Approximate values from a learned model for possibly hypothetical materials (not calculations)

## Sc3SnBi4Te11 (P-3m1, #164)
ML-r2SCAN+rVV10 results
interband ε2 at 0.5 eV: 9.7